Estimates, from a fitted model

Table. ML-estimated linear expansion coefficient [10⁻⁶/K].
Ni0.14Zn0.86O: 6.1
F-43m HgSe0.93S0.07: 5.7
Li0.4Mg0.6: 36.0
VC2: 6.9
Mg2VHO5: 9.8
Sc0.95Dy0.05Al3: 15.4
Ni0.27Zn0.73Cr2O4: 6.7
Yb2Li2Al6Ge3O19: 6.4